Properties predicted by machine learning for possibly hypothetical materials (not calculations).

| crystal | functional | remark | real part of the refractive index at 633 nm |
|---|---|---|---|
| amorphous 61.5SiO2·18.3Al2O3·20.1SrO | ML-r²SCAN with HSE06's shift | a learned potential made the glass; this method failed a lab check | 1.562 |
| amorphous B51Ti35Si14 oxide | ML-r²SCAN with HSE06's shift | a learned potential made the glass; this method failed a lab check | 1.787 |
| amorphous 71BaO·11HfO2·9TeO2·9TiO2 | ML-r²SCAN with HSE06's shift | a learned potential made the glass; this method failed a lab check | 1.936 |
| amorphous 36.4Ta2O5·28.9La2O3·34.7TeO2 | ML-r²SCAN with HSE06's shift | a learned potential made the glass; this method failed a lab check | 2.062 |